Estimates, from a fitted model

Columns: ML-estimated band gap [eV]; ML-estimated Debye temperature [kelvin]; ML-estimated bulk modulus B [GPa]; ML-estimated formation enthalpy [eV/atom]
La3NS2.6Se0.4 (Pnma), 2.27, 260, 61, -2.3
RbAu₂.₁Ag₀.₉Se₂ (rubidium gold silver selenide), 1.62, 110, 15.0, -0.43
GdFe₀.₉Al₀.₁O₃ (gadolinium iron aluminum oxide), 2.30, 480, 188, -2.9
Al₂GaBiSe₆ (aluminum gallium bismuth selenide), 1.79, 210, 33.3, -0.78
Li3SbS4, 2.83, 290, 30.7, -1.0
Na₀.₁Cs₀.₉Cu₂PS₄ (I4̄2m), 3.00, 280, 55, -0.68
LiTi₁.₉₅Cr₀.₀₅O₄ (lithium titanium chromium oxide), 0.91, 670, 141, -3.1
ZnAlInS₄ (zinc aluminum indium sulfide) (I4̄), 3.47, 300, 45.9, -1.1
RbP₂SbS₆, 2.85, 200, 18.4, -0.59
Mg₀.₉₂Zr₀.₀₈H₂ (magnesium zirconium hydride) (P4₂/mnm), 4.07, 660, 53, -0.27
Sc₁.₆Mg₆.₄O₁₅ (scandium magnesium oxide), 5.32, 720, 136, -2.4
Ho₀.₉₆Gd₀.₀₄IO, 4.41, 200, 40.5, -3.0
HoPt₀.₀₀₉₂Ni₀.₉₁₀₈Sb (holmium platinum nickel antimonide), 0.13, 320, 99, -1.0
TlCrO1.6S0.4, 1.36, 260, 75, -1.5
Si₁₂H₅F₅, 2.68, 350, 22.8, -0.80
Rb₀.₈₅Cs₀.₁₅ClO₄, 7.80, 210, 18.1, -0.75
LaAgGeSe₄ (P2₁/c), 1.91, 200, 40.2, -1.0
Zn₄Nb₂Sr₂Si₆O₂₃, 4.11, 480, 100, -2.9
ZnLu₂Ba₃P₈O₂₇, 6.92, 390, 64, -3.0
La₂As₃ (lanthanum arsenide), 0.38, 270, 70, -1.3
Mn₃Er₂P₄S₁₆, 2.45, 260, 35.6, -0.9
Ti₀.₄Zr₀.₆O₂ (titanium zirconium oxide), 3.65, 590, 163, -3.6
Ge₀.₂H₂O₉Si₁.₈Zn₄, 4.96, 410, 84, -2.1
MgSn2(PO5)2, 4.95, 540, 105, -2.4